Machine-learning estimates, not calculations

orthorhombic VB(010) on hexagonal AuSn(0001); estimated r2SCAN+rVV10; work of separation: 3.47 J/m²
hexagonal Co(10-10) on hexagonal YSi2(11-20); estimated r2SCAN+rVV10; work of separation: 3.19 J/m²
orthorhombic Ag2O3(010) on t-HfO2(100); estimated r2SCAN+rVV10; work of separation: 2.39 J/m²
C2/m Al2O3(100) on I-4 ZnAl2Se4(001); estimated r2SCAN+rVV10; work of separation: 0.47 J/m²
tetragonal TiH2(112) on cubic TiW(110) [bcc (110)]; estimated r2SCAN+rVV10; work of separation: 3.09 J/m²
fcc Cu(110) on cubic YH2(111); estimated r2SCAN+rVV10; work of separation: 1.92 J/m²
orthorhombic Ni3B(010) on orthorhombic BaI2(100); estimated r2SCAN+rVV10 (remark: this method failed a lab check: work of separation); work of separation: 0.99 J/m²
cubic AuZn(110) on tetragonal NiF2(110); estimated r2SCAN+rVV10 (remark: this method failed a lab check: work of separation); work of separation: 0.71 J/m²